Surrogate-model predictions

| Compound | Symmetry | System | Theory | Result |
|---|---|---|---|---|
| wurtzite GaN | - | complex of Cu at an interstitial site and a native Ga interstitial | ML-estimated DFT-HSE06 | binding energy Eb (positive = bound) for Cuᵢ⁻ + Gaᵢ⁺ -> (Cuᵢ–Gaᵢ)⁰ 1.66 eV |
| SiC | F-43m | Co migration by the interstitial mechanism, 3C, charge +2 | ML-estimated DFT-r2SCAN | migration barrier 2.39 eV |
| monoclinic ZrO₂ | - | complex of a Hf-on-Zr substitution and C at an interstitial site | ML-predicted DFT-HSE06 | binding energy Eb (positive = bound) for Hf_{Zr}⁰ + Cᵢ²⁻ -> (Hf_{Zr}–Cᵢ)²⁻ 0.07 eV |
| InGaZnO4 | P2/m | Hf on Ga's site next to a vacancy of O, an ordered alloy | ML-predicted DFT-HSE06 | binding energy Eb (positive = bound) for n-type limit, EF = Ec -0.3 eV |